Output of a DFT surrogate for known or invented materials (not first-principles results):

ML-r²SCAN gives tetragonal BaRh2GaAl (space group I4mm) a reflectance at the dip minimum of 45.6 %.

ML-r²SCAN predicts that orthorhombic Ga12Ni2Ag3Sn (space group Fmm2) has a reflectance at the dip minimum of 70.2 %.

ML-r²SCAN predicts that tetragonal Sc7Zr3N2 (space group I4/mmm) has a reflectance at the dip minimum of 40.7 %.

ML-r²SCAN gives Sr9MgZn16Au6 (space group R-3) a reflectance at the dip minimum of 55.8 %.

ML-r²SCAN predicts that orthorhombic ScZn5 (space group Pnma) has a reflectance at the dip minimum of 53.2 %.

ML-r²SCAN predicts that Sc4ZnCo7 (space group P-31m) has a reflectance at the dip minimum of 51.9 %.

ML-r²SCAN gives monoclinic Ca4MgSn3Rh12Au24 (space group C2/m) a reflectance at the dip minimum of 49.7 %.

ML-r²SCAN predicts that tetragonal La3Hf2Zr4AlFe6 (space group P4/mmm) has a reflectance at the dip minimum of 51.7 %.